Neural-network predictions for possibly hypothetical materials.

ML-r²SCAN+U run on Al₄GeO₈ [P4̄m2], (100) face finished: tensile surface stress τ averaged over in-plane directions = 1.19 N/m
ML-r²SCAN run on V₃Ti₃B₈ [C2/m], (310) face finished: tensile surface stress τ averaged over in-plane directions = 2.74 N/m
ML-r²SCAN run on orthorhombic perovskite OsCaO₃, (001) face finished: tensile surface stress τ averaged over in-plane directions = 1.39 N/m
ML-r²SCAN run on InBa₂TeSe₅ [Cmc2₁], (001) face finished: tensile surface stress τ averaged over in-plane directions = 0.22 N/m
ML-r²SCAN+rVV10 run on AgBSe₂ [C2/c], (010) face finished: tensile surface stress τ averaged over in-plane directions = 0.37 N/m
ML-r²SCAN run on Pt₂Ag [P4₂/n], (111) face finished: tensile surface stress τ averaged over in-plane directions = 3.02 N/m
ML-r²SCAN+rVV10 run on Ba3As4 [Fdd2], (130) surface finished: tensile surface stress τ averaged over in-plane directions = 0.53 N/m
ML-r²SCAN+rVV10 run on cadmium(II) selenide [P3₂21], (101̄2) face finished: tensile surface stress τ averaged over in-plane directions = 0.29 N/m